# Machine-learning estimates for materials that may not exist

We ran ML-r2SCAN with HSE06's shift on a-Si$_{23.4}$P$_{4.9}$Zr$_{4.2}$O$_{67.5}$ (remark: a learned potential made the glass; this method failed a lab check) and found that its estimated E$_{Tauc}$ is 6.16 eV. We ran ML-HSE06 hybrid DFT on Mn3In2F8 [C2/m] and found that its electronic dielectric constant is 2.64.